{"formula": "GaN/Ge0.9In0.1O1.95 interface", "xc": "ML-r2SCAN with hybrid band edges", "remark": "a learned potential made the glass; this method failed a lab check", "conduction-band offset ΔEc (barrier for electrons) [eV]": 0.45}
{"formula": "monolayer GeSe on Os(10-10)", "xc": "ML-r2SCAN+rVV10", "work per unit area to rigidly separate the interface [J m⁻²]": 3.71}
{"formula": "double perovskite calcium magnesium tungstate", "xc": "ML-r2SCAN+U", "valence-band hole effective mass [m_0]": 5.7}
{"formula": "fcc Cu(100) on cubic CoO(100)", "xc": "ML-r2SCAN+rVV10 with HSE06 band edges", "remark": "this method failed a lab check", "ΦBn [eV]": 2.04}
{"formula": "cubic TiSiO4 (titanium orthosilicate)", "sg": "F-43m, No. 216", "case": "interstitial H atom", "xc": "ML-r2SCAN with HSE06 band edges", "remark": "further charges may be stable", "charge-state transition level (0/-) referenced to the VBM [eV]": 5.00}
{"formula": "a-Sn0.76In0.15Ga0.09O1.88", "xc": "ML-r2SCAN with HSE06's shift", "remark": "a learned potential made the glass; this method failed a lab check", "estimated optical band gap Eg from the Tauc plot [eV]": 2.21}
{"formula": "YTa7O19", "sg": "P-6c2", "xc": "ML-DFT (r2SCAN)", "remark": "without LO-TO splitting", "maximum zone-center phonon frequency (no LO-TO splitting) [cm^-1]": 963}
{"formula": "tetragonal Hf4FeSi", "sg": "P4/mcc, No. 124", "xc": "ML-DFT (r2SCAN)", "Drude plasma frequency [eV]": 2.43}
{"formula": "trigonal BaCa2Bi2", "sg": "P-3m1, No. 164", "case": "K-for-Ba substitution", "xc": "ML-DD-RSH-CAM", "remark": "further charges may be stable", "charge-state transition level (0/-) referenced to the VBM [eV]": 0.06}
{"formula": "orthorhombic SnIr2O6", "sg": "Cmmm, No. 65", "xc": "ML-DFT (r2SCAN)", "estimated band-gap energy [eV]": 0.00}
{"formula": "MgNiRu4O8", "sg": "C2/m", "case": "at 300 K", "xc": "ML-r2SCAN+U", "kL (no isotope scattering) [W/(m K)]": 21.6}
{"formula": "hexagonal Ce3AgGeS7", "sg": "P63, No. 173", "case": "Ce hopping between interstitial positions, ion charge: 2, path: the easiest", "xc": "ML-r2SCAN+rVV10 on a learned potential's paths", "diffusion barrier [eV]": 1.57}
{"formula": "tetragonal Sn (elemental tin)", "sg": "I41/amd, No. 141", "case": "dilute solid solution of iridium", "xc": "ML-DFT (r2SCAN)", "solution enthalpy referenced to the pure solute element [eV]": 0.24}
{"formula": "monoclinic Au2SiSe3", "sg": "Cc, No. 9", "case": "antisite Au on the Si sublattice", "xc": "ML-r2SCAN with HSE06 band edges", "remark": "further charges may be stable", "charge-state transition level (0/-) referenced to the VBM [eV]": 0.56}
{"formula": "orthorhombic Cd4OS3", "sg": "Pmn21, No. 31", "case": "Al-for-Cd substitution", "xc": "ML-hybrid DFT (HSE06)", "remark": "further charges may be stable", "charge-state transition level (+/0) referenced to the VBM [eV]": 1.78}
{"formula": "orthorhombic Al2GeO5", "sg": "Pnma, No. 62", "xc": "ML-DFT (r2SCAN)", "electronic dielectric permittivity εel (r2SCAN meta-GGA)": 3.07}